Calculated results with some random noise added

{"formula": "α-quartz SiO2", "sg": "P3_221, No. 154", "case": "F–N defect pair (F_O–N_O)", "xc": "approximate HSE06", "pair binding energy for (F_O–N_O)^2- formed from F_O^- + N_O^- (energy released on pairing) [eV]": -0.2}
{"formula": "monoclinic HfO2", "case": "Mg–vacancy defect pair (Mg_Hf–V_O)", "xc": "approximate HSE06", "remark": "the host may rearrange around Mg_Hf–v_O(+2)", "(2+/0) transition level above the valence band [eV]": 1.65}
{"formula": "c-BN", "case": "C–Mg defect pair (C_B–Mg_B)", "xc": "approximate HSE06", "pair binding energy for neutral pair from neutral constituents (energy released on pairing) [eV]": 5.18}
{"formula": "beta-Ga2O3", "sg": "C2/m", "case": "Fe on Ga's site next to Ge on Ga's site", "xc": "approximate HSE06", "pair binding energy for (Fe_Ga–Ge_Ga)^0 formed from Fe_Ga^- + Ge_Ga^+ (energy released on pairing) [eV]": 0.12}
{"formula": "AlN", "case": "C–Li defect pair (C_N–Li_Al)", "xc": "approximate HSE06", "remark": "C_N–Li_Al(+5) can rearrange into a lower defect; C_N–Li_Al(+5) may not be converged; C_N–Li_Al(+4) can rearrange into a lower defect; C_N–Li_Al(+4) may not be converged; C_N–Li_Al can rearrange into a lower defect", "(5+/4+) transition level above the valence band [eV]": 0.57}
{"formula": "4H-SiC", "sg": "P6_3mc, No. 186", "case": "Si-vacancy-assisted migration of Si-site Ga, charge state -1, unpaired electrons: 2", "xc": "approximate r2SCAN", "(0 0 1) in-plane migration barrier [eV]": 5}
{"formula": "zinc-blende CdTe", "sg": "F-43m", "case": "Ga on Cd's site next to interstitial H", "xc": "approximate HSE06", "pair binding energy for (Ga_Cd–H_i)^0 formed from Ga_Cd^+ + H_i^- (energy released on pairing) [eV]": 1.22}
{"formula": "β-Si3N4", "sg": "P63/m", "case": "B on Si's site next to C on Si's site", "xc": "approximate HSE06", "(2−/3−) triple acceptor level below the conduction band [eV]": 1.08}
{"formula": "corundum (Al2O3)", "case": "C–vacancy defect pair (C_O–V_O)", "xc": "approximate HSE06", "remark": "the host may rearrange around C_O–v_O(+8); C_O–v_O(+8) may not be converged; C_O–v_O(+6) can rearrange into a lower defect; the host may rearrange around C_O–v_O(+6); C_O–v_O(+6) may not be converged", "(8+/6+) transition level above the valence band [eV]": 0.09}
{"formula": "bixbyite In2O3", "sg": "Ia-3, No. 206", "case": "C–Mg defect pair (C_O–Mg_In)", "xc": "approximate HSE06", "remark": "C_O–Mg_In(+3) has rearranged away from the named sites; at or just beyond a band edge in HSE06", "(3+/0) transition level above the valence band [eV]": 2.81}
{"formula": "InP", "case": "In-vacancy-assisted migration of In-site Si, charge state -2", "xc": "approximate HSE06", "energy barrier for three-dimensional migration [eV]": 3.04}
{"formula": "GaN", "case": "As–vacancy defect pair (As_N–V_N)", "xc": "approximate HSE06", "pair binding energy for (As_N–V_N)^- formed from As_N^0 + V_N^- (energy released on pairing) [eV]": 1.32}
{"formula": "HfZrO4", "sg": "Pc, No. 7", "case": "Al–W defect pair (Al_Zr–W_Hf), ordered alloy structure", "xc": "approximate HSE06", "pair binding energy for (Al_Zr–W_Hf)^2+ formed from Al_Zr^0 + W_Hf^2+ (energy released on pairing) [eV]": 0.34}
{"formula": "Ag", "sg": "Fm-3m", "case": "B migration by the interstitial mechanism, fcc", "xc": "approximate r2SCAN", "energy barrier for three-dimensional migration [eV]": 0.96}
{"formula": "zinc-blende GaAs", "sg": "F-43m", "case": "Ga on As's site next to a vacancy of As", "xc": "approximate HSE06", "remark": "Ga_As–v_As can rearrange into a lower defect", "(0/−) acceptor level above the valence band [eV]": 0.46}
{"formula": "ordered zinc-blende InGaAs2", "sg": "P-4m2, No. 115", "case": "He interstitial migration, charge state 0", "xc": "approximate r2SCAN", "(0 0 1) in-plane migration barrier [eV]": 0.95}